Mg₄RuZr in F4̄3m by ML-DFT (r2SCAN) -> 12 component of the elastic stiffness tensor in Voigt notation 44 GPa